Machine-learning estimates, not calculations

estimated r²SCAN+rVV10 run on Fm-3m Au(111) grown on Im-3m Fe(110) finished: ideal work of separation = 3.2 J/m2
estimated r²SCAN+rVV10 run on Fd-3m NdMg2(111) grown on Fd-3m C(111) (remark: this method failed a lab check: work of separation) finished: ideal work of separation = 3.9 J/m2
estimated r²SCAN+rVV10 run on R32 Ni3S2(10-11) grown on I-42d ZnSiAs2(100) (remark: this method failed a lab check: work of separation) finished: ideal work of separation = 0.8 J/m2
estimated r²SCAN+rVV10 run on Cmcm ZrTe5(010) grown on P4/mbm YB4(100) finished: ideal work of separation = 1.3 J/m2
estimated r²SCAN+rVV10 run on P6/mmm TiB2(10-11) grown on Fd-3m Fe3O4(110) finished: ideal work of separation = 3.5 J/m2
estimated r²SCAN+rVV10 run on Pnma Co2Si(100) grown on Cmcm Al2TiO5(011) (remark: this method failed a lab check: work of separation) finished: ideal work of separation = 1.4 J/m2
estimated r²SCAN+rVV10 run on Fm-3m DyH2(110) grown on Pnnm CaBr2(010) (remark: this method failed a lab check: work of separation) finished: ideal work of separation = 0.5 J/m2
estimated r²SCAN+rVV10 run on C2221 Y3TaO7(100) grown on Fd-3m Ca2Nb2O7(110) finished: ideal work of separation = 2.5 J/m2
estimated r²SCAN+rVV10 run on P4132 Ta3Al2C(100) on P6/mmm YB2(10-11) finished: ideal work of separation = 4.1 J/m2
estimated r²SCAN+rVV10 run on P-6m2 WN(0001) grown on Pm-3n V3Sb(110) finished: ideal work of separation = 7 J/m2
estimated r²SCAN+rVV10 run on R-3 MgPdF6(0001) on P63/mmc BN(0001) finished: ideal work of separation = 0.6 J/m2
estimated r²SCAN+rVV10 run on Pnma Ni2Si(100) grown on Pcca BiGaO3(100) (remark: this method failed a lab check: work of separation) finished: ideal work of separation = 1.8 J/m2
estimated r²SCAN+rVV10 run on Pm-3m Ni3Si(100) grown on P21/c LaVO4(001) (remark: this method failed a lab check: work of separation) finished: ideal work of separation = 1.5 J/m2
estimated r²SCAN+rVV10 run on P63/mmc CuS(0001) grown on Fm-3m NaH(100) (remark: this method failed a lab check: work of separation) finished: ideal work of separation = 0.9 J/m2
estimated r²SCAN+rVV10 run on Fm-3m Pt(110) grown on Fm-3m Pd(110) finished: ideal work of separation = 4.8 J/m2
estimated r²SCAN+rVV10 run on Fd-3m TiW(110) [bcc (110)] grown on Im-3m Mo(110) finished: ideal work of separation = 6.5 J/m2
estimated r²SCAN+rVV10 run on Pm-3m MgAg(110) grown on Fm-3m Pd(110) finished: ideal work of separation = 3.6 J/m2
estimated r²SCAN+rVV10 run on I4/mmm NbGa3(001) grown on P6/mmm VB2(10-12) finished: ideal work of separation = 3.6 J/m2
estimated r²SCAN+rVV10 run on Pnma NiGe(001) grown on P6/mmm TiB2(10-11) finished: ideal work of separation = 2.7 J/m2
estimated r²SCAN+rVV10 run on I4/mmm Pt2Si(112) grown on Pnma GdScO3(110) (remark: this method failed a lab check: work of separation) finished: ideal work of separation = 1.3 J/m2
estimated r²SCAN+rVV10 run on I-4 ZnGa2Te4(001) grown on Ibam Na3AgO2(110) finished: ideal work of separation = 1.2 J/m2
estimated r²SCAN+rVV10 run on Pm-3m NbRh3(111) grown on P6/mmm LaGa2(0001) finished: ideal work of separation = 3.8 J/m2
estimated r²SCAN+rVV10 run on Pm-3m LiTl(110) grown on C2/m Nb6C5(11-1) finished: ideal work of separation = 2 J/m2
estimated r²SCAN+rVV10 run on P63/mcm Zr5Si3(10-10) grown on Pa-3 CuS2(100) finished: ideal work of separation = 4.2 J/m2
estimated r²SCAN+rVV10 run on P63/mmc Tm(0001) grown on Pm-3m CsBr(100) (remark: this method failed a lab check: work of separation) finished: ideal work of separation = 0.6 J/m2
estimated r²SCAN+rVV10 run on P6/mmm HfB2(0001) grown on R-3 La4Ti3O12(01-12) (remark: this method failed a lab check: work of separation) finished: ideal work of separation = 1.8 J/m2
estimated r²SCAN+rVV10 run on Zn(0001) on a W2B(101) substrate (remark: this method has passed no lab check, and failed one on pairs that react) finished: ideal work of separation = 3.2 J/m2
estimated r²SCAN+rVV10 run on P63/mmc Ti2AlC(0001) grown on 4H SiC(0001)B (remark: this method failed a lab check: work of separation) finished: ideal work of separation = 6.5 J/m2
estimated r²SCAN+rVV10 run on I4/mmm MoSi2(110) grown on F-43m GaAs(111)A (remark: this method failed a lab check: work of separation) finished: ideal work of separation = 1.5 J/m2
estimated r²SCAN+rVV10 run on Pnma NiSi(011) on P2/c MgWO4(010) (remark: this method failed a lab check: work of separation) finished: ideal work of separation = 0.9 J/m2
estimated r²SCAN+rVV10 run on P4/mmm MnPt(110) grown on Fm-3m Pt(100) finished: ideal work of separation = 4.6 J/m2
estimated r²SCAN+rVV10 run on Pm-3m Sc3InN(110) grown on P63/mmc MnBi(10-10) finished: ideal work of separation = 2.1 J/m2